# Predictions of a model fitted to DFT for possibly hypothetical materials (not calculations)

Q: What does ML-r2SCAN give for Mn6NbTi5 (Immm)?
A: The interconnect figure of merit ρλ is 9.4 ×10⁻¹⁶ Ω m².